ML-DFT (r2SCAN) gives the (112) surface of InGaP2 (space group P-4m2) a valence band maximum below the vacuum level of 5.45 eV. ML-DFT (r2SCAN) predicts that a (0001) slab of Sr₄Ta₂O₉ (space group #165) has a valence band maximum below the vacuum level of 3.00 eV. ML-r2SCAN+rVV10 gives a (110) slab of BaMg₂Se₃ (space group #71) a valence band maximum below the vacuum level of 4.85 eV. ML-r2SCAN+rVV10 gives the (100) surface of RbTbHgTe3 (space group Cmcm) (remark: 4f levels left out) a valence band maximum below the vacuum level of 4.73 eV. ML-r2SCAN+U+rVV10 predicts that the (110) surface of Fr2La2Ti3O10 (space group C2/c) has a valence band maximum below the vacuum level of 4.56 eV. ML-r2SCAN+rVV10 gives a (011̄5) slab of FrCeSe₂ (space group #166) a valence band maximum below the vacuum level of 2.80 eV. ML-DFT (r2SCAN) gives a (110) slab of Sr₄Ga₆O₁₂Se (space group #217) a valence band maximum below the vacuum level of 4.36 eV. ML-DFT (r2SCAN) gives a (010) slab of BaPbZr₂O₆ (space group #26) a valence band maximum below the vacuum level of 5.28 eV.